# Estimates from a network trained on simulations (not calculations)

At the ML-r²SCAN level, La8Ge5As (space group I-4) shows a predicted bandgap energy of 0.0 eV.